These calculated values have been blurred a little, so none is exact.

Next is Ag migration by the vacancy mechanism in Nb (Im-3m, bcc, on Nb's site, paired with a vacancy of Nb), where approximate r2SCAN meta-GGA puts the energy of the highest-lying transition state in which the impurity atom moves at 0.08 eV.
System: migration of the In_Hf–Vac_Hf pair in monoclinic HfO2 (net charge -5) (remark: The guest and the vacancy have formal charges of one sign, so they may repel, and be kept together only by the definition); functional: approximate r2SCAN meta-GGA; energy of the highest-lying transition state in which the impurity atom moves: 1.6 eV.
If you need the energy of the highest-lying transition state in which the impurity atom moves for migration of the La_Hf–Vac_Hf pair in monoclinic HfO2 (net charge -5), approximate HSE06 hybrid DFT gives about 2.6 eV.
Approximate HSE06 hybrid DFT puts the energy of the highest-lying transition state in which the impurity atom moves for migration of the Ga_Mg–Vac_Mg pair in rock-salt MgO (singly negative) at 2.2 eV.
With the approximate r2SCAN meta-GGA functional, the energy of the highest-lying transition state in which the impurity atom moves for migration of the B_Si–Vac_Si pair in orthorhombic NiSi works out to 0.80 eV.
The energy of the highest-lying transition state in which the impurity atom moves obtained with approximate r2SCAN meta-GGA for migration of the Zr_La–Vac_La pair in hexagonal La2O3 (doubly negative) is about 1.65 eV.
The approximate HSE06 hybrid DFT result for the energy of the highest-lying transition state in which the impurity atom moves of migration of the S_O–Vac_O pair in α-quartz GeO2 (doubly positive) is about 2.40 eV.
The approximate r2SCAN meta-GGA energy of the highest-lying transition state in which the impurity atom moves for migration of the In_Nb–Vac_Nb pair in bcc Nb is about 0.51 eV.
Based on approximate r2SCAN meta-GGA, the energy of the highest-lying transition state in which the impurity atom moves for In migration by the vacancy mechanism in YOF (R-3m, rhombohedral, on Y's site, paired with a vacancy of Y, charge -3) is estimated at 2.15 eV.
Method: approximate HSE06 hybrid DFT; property: energy of the highest-lying transition state in which the impurity atom moves; structure: migration of the Bi_Ge–Vac_Ge pair in diamond-cubic Ge (doubly negative, unpaired electrons: 1) (remark: At the lowest form or the saddle a carrier is only weakly bound, and spreads over much of the supercell; The program warned of excitonic_instability at the lowest form or on the highest hop, so an electronic state may not be the lowest); value: 0.43 eV.
Checked the approximate r2SCAN meta-GGA energy of the highest-lying transition state in which the impurity atom moves for migration of the Fe_Sc–Vac_Sc pair in bixbyite Sc2O3 (triply negative, unpaired electrons: 5) and got about 1.68 eV.
When As migration by the vacancy mechanism in GaP (F-43m, zinc-blende, on P's site, paired with a vacancy of P, charge +1) is treated with approximate r2SCAN meta-GGA, the energy of the highest-lying transition state in which the impurity atom moves is about 2.35 eV.
